Estimates, from a fitted model

For each compound: ML-estimated incompressibility [GPa]; ML-estimated coefficient of thermal expansion [10⁻⁶/K]; ML-estimated Debye temperature [kelvins]; ML-estimated thermal conductivity κ [W/(m K)]; ML-estimated formation enthalpy [eV/atom]
SrMg2Al2N4: 129 8.7 620 3.78 -1.3
Rb₈Ca₃H₂C₆O₂₀: 39.6 23.6 310 1.08 -2.1
Tl2Te3OF12: 22.3 27.4 170 0.54 -2.0
Mn₂Nd₂O₇: 185 8.7 520 3.96 -2.9
K3ScF6: 35.7 25.8 340 2.18 -3.6
Ba₃MoNb₀.₈₅V₀.₁₅O₈.₅: 65 12.6 320 1.14 -2.9
AlC2: 135 8.6 650 49.3 0.19
Nd₃ScTi₃Se₁₂: 69 14.8 250 0.62 -1.7